Machine-learning estimates, not calculations

formula  theory  remark  work of separation [J m⁻²]
P6_3/mmc Ti(0001) on an I-42d ZnCN2(100) substrate  estimated r2SCAN+rVV10  this method failed a lab check: work of separation  2.6
F-43m CdSe(110) on a P6_3/mmc BaAgP(10-10) substrate  estimated r2SCAN+rVV10  -  0.7
Pm-3m YPt3(110) on a Pm-3m FeNi3(110) substrate  estimated r2SCAN+rVV10  -  4
Fd-3m YPt2(110) on a P4/mbm V3B2(100) substrate  estimated r2SCAN+rVV10  -  4.3
Pna2_1 ZnSiN2(100) on an I4/mcm RbN3(100) substrate  estimated r2SCAN+rVV10  -  0.8
Im-3m Ir3Ge7(110) on R3m RbIO3(11-20)  estimated r2SCAN+rVV10  this method failed a lab check: work of separation  0.9
AgMg(110) on TiSi-ended Ti5Si3(0001) (Mn5Si3 structure)  estimated r2SCAN+rVV10  this method has passed no lab check, and failed one on pairs that react  2.1
Pm-3m LuPd(110) on a P6_422 TaSi2(0001) substrate  estimated r2SCAN+rVV10  -  3
P63/mcm Zr5Ge3(10-10) on Fm-3m Co2FeSi(110)  estimated r2SCAN+rVV10  -  3.9
Sr(111) coating on CoSi(110)  estimated r2SCAN+rVV10  this method has passed no lab check, and failed one on pairs that react  2.1
Au(001) coating on TiC(110)  estimated r2SCAN+rVV10  this method has passed no lab check, and failed one on pairs that react  2.9
Fm-3m Ca(111) on a Fm-3m RbF(100) substrate  estimated r2SCAN+rVV10  this method failed a lab check: work of separation  0.3
P6_3mc ZnS(10-10) [4H polytype] on a Pmmm KAuO2(010) substrate  estimated r2SCAN+rVV10  -  0.3
I4/mmm WSi2(101) on an I4/mmm Gd2BiO2(103) substrate  estimated r2SCAN+rVV10  -  1.7
I4/mmm SrGa4(112) on a Fm-3m NaCl(100) substrate  estimated r2SCAN+rVV10  this method failed a lab check: work of separation  0.3
Fm-3m Co(111) on a R-3m NaInSe2(10-14) substrate  estimated r2SCAN+rVV10  this method failed a lab check: work of separation  1.5